Neural-network predictions for known or invented materials (not simulated directly).

Compound, Space group, Functional, Remark, "DD-r²SCANH direct–fundamental gap difference Eg,dir − Eg [eV]"
Cs7DyTi4O13, C2/m, ML-DD-r2SCANH with spin-orbit coupling, 4f levels left out, 0.025
Sn2Ge3O9, P-1, ML-DD-r2SCANH with spin-orbit coupling, -, 0.079